interface between Tl(0001) and SrF$_{2}$(110) (fluorite structure)
functional: ML-r2SCAN+rVV10
remark: this method failed a lab check
ideal work of separation (W$_{sep}$): 0.34 J/m^2

interface between Sb(0001) and PdSi(111) (MnP structure)
functional: ML-r2SCAN+rVV10
remark: this method failed a lab check
ideal work of separation (W$_{sep}$): 1.00 J/m^2

interface between Nb(110) and Al-ended Ti$_{2}$AlN(0001) (211 MAX structure)
functional: ML-r2SCAN+rVV10
remark: this method failed a lab check
ideal work of separation (W$_{sep}$): 3.88 J/m^2

interface between K(110) and Hf-ended SrHfO$_{3}$(010) (orthorhombic perovskite structure)
functional: ML-r2SCAN+rVV10
remark: this method failed a lab check
ideal work of separation (W$_{sep}$): 0.71 J/m^2

Mg(0001) on AlN(10−10) (wurtzite structure)
functional: ML-r2SCAN+rVV10
remark: this method failed a lab check
ideal work of separation (W$_{sep}$): 1.52 J/m^2

interface between Li(110) and KCl(001) (rock salt structure)
functional: ML-r2SCAN+rVV10
remark: this method failed a lab check
ideal work of separation (W$_{sep}$): 0.22 J/m^2

interface between Y(0001) and TiO$_{2}$(110) (brookite structure)
functional: ML-r2SCAN+rVV10
remark: this method failed a lab check
ideal work of separation (W$_{sep}$): 3.14 J/m^2

CuPd(110) on Ta2C(01−11) (anti-CdI2 structure)
functional: ML-r2SCAN+rVV10
remark: this method failed a lab check
ideal work of separation (W$_{sep}$): 3.81 J/m^2